Formula; Method; Remark; Result
rhodium containing dissolved tellurium at 650 kelvin; ML-r²SCAN; -; free energy of segregation to grain boundaries -0.92 eV
Ru₂Si/Ge(001) interface; ML-r2SCAN with HSE06 band edges; this method failed a lab check; electron barrier 0.62 eV